1. monoclinic Cu2C6P5H4Br [Cc]: ML-r2SCAN r2SCAN electronic dielectric constant 5.63
2. rhombohedral WMg3O6 [R-3], indium at the tungsten position (In_W): ML-r²SCAN with HSE06 band edges (remark: further charges may be stable) trap level Et − Ev (0/-) 1.49 eV
3. rhombohedral La2Hg3S6 [R3]: ML-r²SCAN+rVV10 G 14.6 GPa
4. orthorhombic Si2N2O(110) covered by tetragonal BaO2(001): ML-r²SCAN+rVV10 with HSE06 band edges valence band offset (BaO2 relative to Si2N2O) 0.13 eV
5. amorphous Ge28As22Si7Te34Se9: an ML model of a learned potential volumetric mass density 4.86 g/cm³
6. cubic BAs(110) covered by cubic RbCl(110): ML-r²SCAN+rVV10 with HSE06 band edges valence band offset (RbCl relative to BAs) -2.43 eV
7. a-Zr0.84Nb0.16O2.08: ML-r²SCAN with HSE06's shift (remark: a learned potential made the glass; this method failed a lab check) estimated Tauc gap energy ET 4.49 eV
8. tetragonal Cd2GeSiP4 [I-4]: ML-r²SCANh static εr 11.8
9. Mo3Si–amorphous HfSiO4 interface: ML-r2SCAN (remark: a learned potential made the glass; this method failed a lab check) eWF 4.19 eV
10. YVO4 [Cmcm], interstitial O: ML-HSE06 (remark: further charges may be stable) trap level Et − Ev (+/0) 1.61 eV
11. tetragonal AlPa2C2(001) slab [P4/nmm]: ML-r2SCAN specific surface energy 1.52 J/m²
12. monoclinic SrBa5Sb4 [C2/m]: ML-HSE06 estimated band gap Eg 0.29 eV
13. monoclinic GdKCs2Br6 [C2/m]: ML-HSE06 estimated band gap Eg 5.47 eV
14. Pm-3m TaIr3(111) on F-43m YPtSb(110): ML-r²SCAN+rVV10 with HSE06 band edges (remark: this method failed a lab check) n-type Schottky barrier 0.64 eV
15. triclinic Ga2Pr3IO7 [P-1]: ML-r2SCAN (remark: 4f levels left out) estimated band gap Eg 3.28 eV
16. film of fcc Rh(111) on tetragonal Pr2O2Te(103): ML-r²SCAN+rVV10 (remark: this method failed a lab check) ideal work of separation (W_sep) 1.79 J/m²
17. tetragonal GaInCuAgTe4 [I-4], lutetium at the indium position (Lu_In), at the chemical potential limit most favorable to the defect: ML-r²SCAN+rVV10 with HSE06 band edges (remark: further charges may be stable) defect formation energy E^f for a mid-gap Fermi level 1.08 eV
18. orthorhombic Be5Co3 [Cmmm]: ML-r²SCAN, quasi-harmonic to first order average linear CTE at 300 K (r2SCAN) 9.1 ×10⁻⁶ K⁻¹
19. Sr3ZrO5 [Immm], Sr on Zr's site, in the growth that favours it most: ML-r²SCAN with HSE06 band edges (remark: further charges may be stable) defect formation energy E^f for a mid-gap Fermi level 0.63 eV
20. monoclinic La4B4Cl5(10-1) slab [C2/m]: ML-r²SCAN+rVV10 specific surface energy 0.44 J/m²
21. Hf6ReCu5 [Cmmm], (010) surface: ML-r2SCAN specific surface energy 1.93 J/m²
22. monoclinic B3As3S4O8 [Cc]: ML-DD-r²SCANH with spin-orbit coupling estimated band gap Eg 4.80 eV
23. Pm-3n Nb3Sn(100) on Pm-3m Ti3AlC(100): ML-r²SCAN+rVV10 (remark: this method failed a lab check) ideal work of separation (W_sep) 3.74 J/m²
24. rhombohedral NiGeB2O6 [R-3]: ML-HSE06, on the structure from r²SCAN+U high-frequency dielectric constant ε∞ 3.44